Surrogate-model predictions

surrogate r2SCAN meta-GGA predicts that tungsten-vacancy-assisted migration of tungsten-site selenium in bcc W has a migration barrier of 2.06 eV.

surrogate HSE06 hybrid DFT predicts that interstitial C next to interstitial Li in diamond cubic Si (Fd-3m) has a binding energy of the complex (isolated defects minus complex) for (C_i-Li_i)^+ formed from C_i^0 + Li_i^+ of 0.71 eV.

ML-HSE06 hybrid DFT predicts that a potassium–chlorine defect pair (K_B–Cl_i) in h-BN (remark: shallow levels aren't counted) has an ε(3-/-) − Ev of 5.36 eV.

surrogate HSE06 hybrid DFT predicts that an arsenic–sulfur defect pair (As_O–S_O) in wurtzite ZnO (P6_3mc) (remark: shallow levels aren't counted) has an ε(-/0) − Ev of 1.82 eV.

ML-predicted HSE06 hybrid DFT gives a carbon–niobium defect pair (C_Hf–Nb_Hf) in ferroelectric orthorhombic HfO2 a binding energy of the complex (isolated defects minus complex) for (C_Hf-Nb_Hf)^2+ formed from C_Hf^+ + Nb_Hf^+ of 0.52 eV.

ML-estimated HSE06 hybrid DFT predicts that a vacancy–carbon defect pair (V_O–C_i) in zircon-type HfSiO4 has a binding energy of the complex (isolated defects minus complex) for neutral defects of 2.74 eV.

surrogate HSE06 hybrid DFT gives Hf migration by the interstitial mechanism in AlN (P63mc) (wurtzite, charge 0) a migration barrier of 1.93 eV.

ML-HSE06 hybrid DFT gives Na migration by the vacancy mechanism in SiC (F-43m) (3C, on Si's site, paired with a vacancy of Si, charge +1) a migration barrier of 5.7 eV.